Every entry in this file is a machine-learned estimate of what the listed functional would return, not a calculated or measured result. Some random noise has been added.

The estimated r²SCAN+rVV10 relaxed separation energy per unit area for PtCoO$_2$(11$\bar{2}$0) covered first with an amount of manganese equivalent to 0.55 ML and then with Pd(001) (remark: this method has passed no lab check, and failed one on pairs that react) is 3.28 J/m^2.
The table lists the estimated HSE06 defect binding energy (pair and separate parts all uncharged, positive means bound) for the nearest-neighbour configuration of an adsorbed oxygen atom and gold on the Te sublattice in 1L-MoTe$_2$ as 0.92 eV.
With the estimated HSE06 functional, the E_b (neutral pair from neutral constituents, energy released on pairing) for a S–B defect pair (S_C–B_i) in 3C-SiC (F-43m) works out to about 0.3 eV.
The binding energy (positive if they attract) (between neutral defects) obtained with estimated HSE06 for Ga on Si's site next to N on Ge's site in zinc-blende SiGe (F-43m, an ordered alloy) is 1.83 eV.
The solute segregation energy (energy with the dopant at its preferred interface site less that with it in the semiconductor) for substitutional germanium where TaGe$_2$ meets Si(001) (remark: an idealized interface), according to estimated r2SCAN, is -0.21 eV.
Applied to the boron interstitial next to a scandium dopant on a nitrogen site in sinoite (disilicon dinitride oxide), estimated HSE06 gives the binding energy (positive if they attract) (between neutral defects) as 7.6 eV.
The predicted relaxed work of separation (impurity left on the energetically preferred surface) for a layer of Re(0001) on a substrate of VB(111) with a sheet density of 1.0e15 carbon atoms per cm² sandwiched between them (remark: this method has passed no lab check, and failed one on pairs that react), using estimated r²SCAN+rVV10, is 4.9 J/m^2.
Estimated r2SCAN segregation energy (best interface site versus semiconductor bulk, negative values favour pile-up) for germanium on the Si sublattice at the interface that Si(001) forms with ZrIr$_2$ (remark: an idealized interface): 0.0 eV.
The short answer is that the estimated HSE06 defect-defect binding energy for an extra niobium atom on the monolayer and a single lanthanum atom replacing Mo in adjacent positions in the 1L-MoS$_2$ lattice (remark: all defects neutral) is about 1.4 eV.
Estimated relaxed interfacial work of separation for the Pd(111)/WC-terminated W$_2$C(110) interface with 9.2e14 atoms/cm² of sulfur (remark: this method has passed no lab check, and failed one on pairs that react) (estimated r²SCAN+rVV10): 1.91 J/m^2.
This section concerns interstitial manganese at the SiGe(110) face beneath a layer of Ti$_2$Pd$_3$ (remark: an idealized interface), whose interfacial segregation energy (energy at the preferred interface site, taking the semiconductor interior as zero) in estimated r2SCAN is -1.5 eV.
We report the estimated r2SCAN interfacial segregation energy for the Sn/Si(110) interface with the boron-on-Si substitution (remark: an idealized interface) as -0.8 eV.
The binding energy Eb (neutral defects, isolated defects minus complex) for Al on Zr's site next to Te on O's site in ZrSiO4 (I41/amd), according to estimated HSE06, is 3.4 eV.
For a defect pair of substitutional P on the Ge site and a Mn interstitial defect in zinc blende SiGe (alloy in an ordered configuration), we find the estimated HSE06 pair binding energy (positive if bound) for neutral pair from neutral constituents to be 0.5 eV.
The predicted Eb (> 0 is attractive) for neutral defects for F on S's site next to interstitial Na in 2H-MoS2 (P63/mmc), using estimated HSE06, is 0.7 eV.
